Surrogate-model predictions

Compound, Space group, System, Method, Binding energy of the complex (positive = bound) for Ge(Si)⁰ + V(C)¹⁺ -> (Ge(Si)-V(C))¹⁺ [eV]
3C-SiC, F-43m, Ge on Si's site next to a vacancy of C, ML-estimated HSE, 0.48